Within ML-r²SCAN + SOC, Ba3Ca2O5 (C2/m) is found to have a SOC-corrected r2SCAN band gap of 2.75 eV.

Within ML-r²SCAN + SOC, Cu2MgGeTe2S2 (Fmm2) is found to have a SOC-corrected r2SCAN band gap of 0.27 eV.

Within ML-r²SCAN + SOC, Na3MoI6 (C2) is found to have a SOC-corrected r2SCAN band gap of 2.10 eV.

K3TlTh2Te6 (C2/m) was studied in ML-r²SCAN + SOC, where its SOC-corrected r2SCAN band gap equals 1.28 eV.

Within ML-r²SCAN + SOC, O16H14N8S2 (P21/c) is found to have a SOC-corrected r2SCAN band gap of 2.49 eV.

Within ML-r²SCAN + SOC, CsMgBr3 (C2/c) is found to have a SOC-corrected r2SCAN band gap of 4.75 eV.

Sr2Mg2Bi2O (I4/mmm) was studied in ML-r²SCAN + SOC, where its SOC-corrected r2SCAN band gap equals 0.28 eV.

DyLuCu2O4 (P-3m1) was studied in ML-r²SCAN + SOC (remark: 4f levels left out), where its SOC-corrected r2SCAN band gap equals 2.69 eV.

Within ML-r²SCAN + SOC, KScGeBr6 (P-31c) is found to have a SOC-corrected r2SCAN band gap of 2.96 eV.

C18H12N2O4Sr (P-1) was studied in ML-r²SCAN + SOC, where its SOC-corrected r2SCAN band gap equals 3.00 eV.

Within ML-r²SCAN + SOC, Li16Cd8Sn7RuS16O16 (P-1) is found to have a SOC-corrected r2SCAN band gap of 0.86 eV.

NaLuMo2O8 (I-4) was studied in ML-r²SCAN + SOC, where its SOC-corrected r2SCAN band gap equals 3.44 eV.

Na4CP2O7·2H2O (P-4) was studied in ML-r²SCAN + SOC, where its SOC-corrected r2SCAN band gap equals 5.03 eV.

InS (P43) was studied in ML-r²SCAN + SOC, where its SOC-corrected r2SCAN band gap equals 1.67 eV.

Within ML-r²SCAN + SOC, LaBrIF (Cmmm) is found to have a SOC-corrected r2SCAN band gap of 3.11 eV.

Within ML-r²SCAN + SOC, Ra2MgTeO6 (Fm-3m) is found to have a SOC-corrected r2SCAN band gap of 2.53 eV.

Within ML-r²SCAN + SOC, Li2BeZnAsPS8 (P-1) is found to have a SOC-corrected r2SCAN band gap of 2.26 eV.

Zn2SiO4 (R-3) was studied in ML-r²SCAN + SOC, where its SOC-corrected r2SCAN band gap equals 3.49 eV.

Tl2RbGe2Cl7 (C2/m) was studied in ML-r²SCAN + SOC, where its SOC-corrected r2SCAN band gap equals 2.16 eV.

Within ML-r²SCAN + SOC, GaF3 (C2/m) is found to have a SOC-corrected r2SCAN band gap of 6.14 eV.

Within ML-r²SCAN + SOC, Ge5H5CdIN6O (P21/c) is found to have a SOC-corrected r2SCAN band gap of 2.41 eV.

Within ML-r²SCAN + SOC, C16H10BrNO2 (C2/c) is found to have a SOC-corrected r2SCAN band gap of 2.50 eV.

Within ML-r²SCAN + SOC, Ge12H25NO5 (P1) is found to have a SOC-corrected r2SCAN band gap of 3.67 eV.

Within ML-r²SCAN + SOC, KYbI3 (P63) is found to have a SOC-corrected r2SCAN band gap of 0.65 eV.

Within ML-r²SCAN + SOC, KYCdCl6 (P-31c) is found to have a SOC-corrected r2SCAN band gap of 4.92 eV.

LiPaO2Se (P4mm) was studied in ML-r²SCAN + SOC, where its SOC-corrected r2SCAN band gap equals 1.47 eV.

C26H32Mn2 (P-1) was studied in ML-r²SCAN + SOC, where its SOC-corrected r2SCAN band gap equals 1.98 eV.

RbSbBr2Cl2F2 (P3) was studied in ML-r²SCAN + SOC, where its SOC-corrected r2SCAN band gap equals 2.31 eV.

C8H19N2O2PS2 (P-1) was studied in ML-r²SCAN + SOC, where its SOC-corrected r2SCAN band gap equals 3.93 eV.

CsSbH6 (R-3) was studied in ML-r²SCAN + SOC, where its SOC-corrected r2SCAN band gap equals 2.98 eV.

Within ML-r²SCAN + SOC, FrK2Ag3Bi2 (R-3m) is found to have a SOC-corrected r2SCAN band gap of 0.92 eV.

Within ML-r²SCAN + SOC, RbYCdCl6 (P-31c) is found to have a SOC-corrected r2SCAN band gap of 4.93 eV.